Ba3ZrCr2O8 (space group P-3m1, No. 164) by ML-r²SCAN shifted to the HSE06 gap -> ordinary index n_o at 589 nm (E ⊥ c) 2.08
Rb2HgGeSe4 (space group I-42m, No. 121) by ML-r²SCAN+rVV10 shifted to the HSE06 gap -> ordinary index n_o at 589 nm (E ⊥ c) 2.50
RbNaPbF6 (space group P-31c, No. 163) by ML-r²SCAN shifted to the HSE06 gap -> ordinary index n_o at 589 nm (E ⊥ c) 1.44
Ca2Si3S (space group R-3m, No. 166) by ML-r²SCAN shifted to the HSE06 gap -> ordinary index n_o at 589 nm (E ⊥ c) 3.75
Cs2Pa3IrAs12 (space group R-3m) by ML-r²SCAN shifted to the HSE06 gap + SOC -> ordinary index n_o at 589 nm (E ⊥ c) 4.19
Ca2H3F (space group P-3m1, No. 164) by ML-r²SCAN shifted to the HSE06 gap -> ordinary index n_o at 589 nm (E ⊥ c) 2.07
CsKNa2Te2 (space group P-3m1) by ML-r²SCAN shifted to the HSE06 gap + SOC -> ordinary index n_o at 589 nm (E ⊥ c) 2.28
YSc3In4Ag4O14 (space group P4/mmm, No. 123) by ML-r²SCAN shifted to the HSE06 gap -> ordinary index n_o at 589 nm (E ⊥ c) 2.15
Ba4DyGaCu2Mo4O21 (space group P4/mmm) by ML-r²SCAN shifted to the HSE06 gap -> ordinary index n_o at 589 nm (E ⊥ c) 2.22
RbMnCl3 (rubidium trichloromanganate) (space group P6_3/mmc, No. 194) by ML-r²SCAN+U+rVV10 shifted to the HSE06 gap -> ordinary index n_o at 589 nm (E ⊥ c) 1.75
Sc3UTa2Cd3O18 (space group P-31c, No. 163) by ML-r²SCAN shifted to the HSE06 gap + SOC -> ordinary index n_o at 589 nm (E ⊥ c) 2.22
Cs4BaHg3S4O12F4 (space group P-6m2, No. 187) by ML-r²SCAN shifted to the HSE06 gap -> ordinary index n_o at 589 nm (E ⊥ c) 1.74
Bi2SeS2 (space group R-3m, No. 166) by ML-r²SCAN+rVV10 shifted to the HSE06 gap -> ordinary index n_o at 589 nm (E ⊥ c) 4.98
Na2Ti(IO3)6 (space group R-3) by ML-r²SCAN shifted to the HSE06 gap -> ordinary index n_o at 589 nm (E ⊥ c) 2.15
La2H4S (space group R-3m, No. 166) by ML-r²SCAN shifted to the HSE06 gap -> ordinary index n_o at 589 nm (E ⊥ c) 2.59
K2PdH4 (space group I4/mmm, No. 139) by ML-r²SCAN shifted to the HSE06 gap -> ordinary index n_o at 589 nm (E ⊥ c) 1.76